# Estimates from a network trained on simulations for possibly hypothetical materials (not simulated directly)

crystal; symmetry; system; method; remark; result
Hf; P6₃/mmc, No. 194; dilute-limit Al incorporation; ML-r2SCAN meta-GGA; -; enthalpy of dissolution of the solute from its elemental form -0.63 eV
Si₀.₀₃₁₂₅Ge₀.₉₆₈₇₅/In₀.₀₆₂₅Al₀.₈₇₅Ga₀.₀₆₂₅As, coherently strained to (001)-oriented InP; -; -; ML-HSE06 + spin-orbit coupling; this method failed a lab check; hole barrier from Si₀.₀₃₁₂₅Ge₀.₉₆₈₇₅ into In₀.₀₆₂₅Al₀.₈₇₅Ga₀.₀₆₂₅As 1.04 eV
film of PrB₆ (111) [Pm3̄m] on Ba₃In₂O₆ (001) [I4/mmm]; -; -; ML-r2SCAN+rVV10 with HSE06 band edges; "this method failed a lab check; 4f levels left out"; n-type SBH -0.40 eV
Ag₂P₃O₉; P6₃/mcm, No. 193; -; ML-r2SCAN meta-GGA; without LO-TO splitting; maximum zone-center phonon frequency (no LO-TO splitting) 1200 cm⁻¹
ScCu4P2; P4/mmm; -; ML-r2SCAN meta-GGA; -; bulk modulus K 137 GPa
La2FePtSi4; Amm2; -; ML-r2SCAN meta-GGA; -; plasma frequency 2.06 eV
YMgGaGe₂; P3m1, No. 156; -; ML-r2SCAN meta-GGA; -; bulk modulus K 68 GPa
Ba₂CdTeO₆; C2/m, No. 12; -; ML-HSE06 hybrid DFT; -; static relative permittivity 17.7
melt-quenched amorphous P-Hf-O (cation ratio P:Hf = 57:43); -; -; ML-r2SCAN meta-GGA; a learned potential made the glass; static k value 7.9
amorphous HfSiO₄ covered by HfLa, with 7 interfacial O atoms per nm²; -; -; ML-r2SCAN meta-GGA; "a learned potential made the glass; this method failed a lab check"; effective work function 3.60 eV
Mo₃Ge₂Sn₄; Immm, No. 71; (114) face; ML-r2SCAN meta-GGA; -; work function Φ 4.40 eV
Be3InN3; R-3; -; ML-r2SCAN meta-GGA; -; estimated band gap 2.76 eV